All values below are estimates from a machine-learned model of what the named method would give, not calculations or measurements. Some random noise has been added.

If you need the interface segregation energy (lowest-energy interface site minus semiconductor bulk site) for tungsten at an interstitial site at the buried interface of Er5Si3-covered SiGe(100) (remark: an idealized interface), estimated r2SCAN gives about -2.65 eV.
Question: For selenium occupying one Ge site at the junction of Na and Ge(111) (remark: an idealized interface), what is the segregation energy (minimum dopant energy over interface sites minus its energy within the semiconductor) in estimated r2SCAN? Answer: -2.2 eV.
Method: estimated r2SCAN; property: bulk-to-interface segregation energy; structure: the F_i defect at the junction of Sc0.9Si0.1O1.55 and Ge(100) (remark: an idealized interface; a learned potential made the glass); value: about -1.2 eV.
The estimated r2SCAN functional places the interfacial segregation energy (energy at the preferred interface site, taking the semiconductor interior as zero) for Sr on Si(111) with the carbon interstitial at the interface (remark: an idealized interface) at -2.1 eV.
Based on estimated r2SCAN, the segregation energy (dopant energy at the best interface site minus that inside the semiconductor) for the Nb5Si3 (relaxed from COD 1528784)/Ge(100) heterointerface hosting substitutional bismuth (remark: an idealized interface) is estimated at -1.68 eV.
The estimated r2SCAN result for the segregation energy per atom (most stable interface position minus a position inside the semiconductor) of one niobium atom in an interstitial position located at the Ge(111)/ScGe boundary (remark: an idealized interface) is about -2.6 eV.
Question: For the niobium interstitial placed at the Ba0.8La0.2O1.1-on-Si(100) interface (remark: an idealized interface; a learned potential made the glass), what is the segregation energy (dopant energy at the best interface site minus that inside the semiconductor) in estimated r2SCAN? Answer: -0.43 eV.
What does estimated r2SCAN give for the dopant segregation energy (positive if the dopant prefers the semiconductor interior to every interface site) of an extra silver atom between lattice sites at the interface of SiGe(110) with an overlayer of La (fcc) (remark: an idealized interface)? -2.64 eV.
For a system consisting of an interstitial copper atom at the junction of TiPt8 and Si(110) (remark: an idealized interface), the estimated r2SCAN segregation energy (negative when the best interface site is more stable than a site inside the semiconductor) is about -1.2 eV.
With estimated r2SCAN, the segregation energy (dopant energy at the best interface site minus that inside the semiconductor) for gallium on a host lattice site at the interface of SiGe(110) with an overlayer of NiGe (remark: an idealized interface) is about -0.3 eV.
Turning to an extra scandium atom between lattice sites at the interface of SnO2 on Si(100) (remark: an idealized interface; a learned potential made the glass), the estimated r2SCAN interfacial segregation energy (energy at the preferred interface site, taking the semiconductor interior as zero) amounts to -4.9 eV.
Next is substitutional boron at the interface between Sc2Pt and Si(100) (remark: an idealized interface), where estimated r2SCAN puts the best-site segregation energy (interface minus semiconductor interior) at -1.42 eV.
When germanium occupying one Si site placed at the Os-on-Si(110) interface (remark: an idealized interface) is treated with estimated r2SCAN, the solute segregation energy (energy with the dopant at its preferred interface site less that with it in the semiconductor) is 0.1 eV.
For gallium substituting for Si in the interfacial region of Y/Si(110) (remark: an idealized interface), the segregation energy (minimum dopant energy over interface sites minus its energy within the semiconductor) expected from estimated r2SCAN is -0.7 eV.
For substitutional gallium at the CaGe/Si(100) interface (remark: an idealized interface), the segregation energy (final minus initial energy as the dopant leaves the semiconductor interior for the best interface site) expected from estimated r2SCAN is -0.5 eV.
We consider a single magnesium atom replacing Si sitting between the Sc3Si5 film and the SiGe(100) surface (remark: an idealized interface), for which the estimated r2SCAN segregation energy per dopant atom is -2.2 eV.
The predicted best-site segregation energy (interface minus semiconductor interior) for the beryllium-on-Si substitution at the interface of Si(100) with an overlayer of VN (rock salt) (remark: an idealized interface), using estimated r2SCAN, is -2.2 eV.
